Values estimated by a neural network for known or invented materials

We ran ML-r2SCAN with HSE06 band edges on Ta on La's site in La4Si2O7Se3 (I41/amd) (remark: further charges may be stable) and found that its trap level Et − Ev (-1/0) is 2.51 eV.

We ran ML-r2SCAN on HfCu4Te4 (I-42m) and found that its shear modulus of elasticity is 28.8 GPa.

We ran ML-r2SCAN with HSE06 band edges on Se_Cl in TiTmO3Cl (C2/m) (remark: further charges may be stable; 4f levels left out) and found that its trap level Et − Ev (-1/0) is 2.34 eV.

We ran ML-r2SCAN on Rh3Cr (111) (Pm-3m) and found that its E_ads of H2O (r2SCAN) is -0.66 eV.

We ran ML-r2SCAN+rVV10 on v_S^× in NbK3TeS3 (Pnma) (S-rich) and found that its formation enthalpy is 4.03 eV.

When the LiF (100)/AgScO2 (01-12) interface is calculated with ML-r2SCAN+rVV10 with HSE06 band edges, the valence band step from AgScO2 to LiF is -4.35 eV.

When amorphous ZrO2 covered by Ni3Ir, with 4.5 interfacial O atoms per nm² is calculated with ML-r2SCAN (remark: a learned potential made the glass; this method failed a lab check), the effective metal work function is 5.09 eV.

We ran ML-r2SCAN on the (10-11) surface of Sn15SiS32 (R-3m) and found that its specific surface energy is 0.37 J/m2.

We ran ML-r2SCAN with HSE06 band edges on H_i in Nb2SrO6 (P21/c) (remark: further charges may be stable) and found that its trap level Et − Ev (0/+1) is 4.13 eV.

We ran ML-r2SCAN+U+rVV10 and HSE06 on AgV6Na2P9O33 (C2/c) and found that its ε∞ is 3.13.

We ran ML-r2SCAN on SrSi on a GaAs (100) substrate and found that its specific interfacial energy is -0.66 J/m2.

When a film of Ti (0001) on PbS (100) is calculated with ML-r2SCAN+rVV10 with HSE06 band edges (remark: this method failed a lab check), the n-type Schottky barrier is 0.10 eV.